Rough figures, taken from calculations and perturbed at random

Formula & Symmetry & Case & Theory & Result \\
\hline
4H-CSi & P63mc & vanadium substituting for Si & approximate HSE06 & transition level above valence band (+1/0) 0.25 eV \\
silicon & - & complex of substitutional Au on the Si sublattice and a F atom at an interstitial site & approximate HSE06 & ε(+1/0) referenced to the valence band edge -0.02 eV \\